Estimated by a model fitted to DFT

| compound | functional | remark | result |
|---|---|---|---|
| Immm Li2PdO2(011)/C2/m BaBiO3(10-1) interface | ML-r2SCAN+rVV10 | - | work per unit area to separate the interface into two free surfaces 0.9 J m-2 |
| Nb(110)/Li-terminated LiAlO2(101) interface | ML-r2SCAN+rVV10 | this method failed a lab check: a work of adhesion's change between two substrates | reversible work per unit area to separate the interface into two free surfaces 1 J m-2 |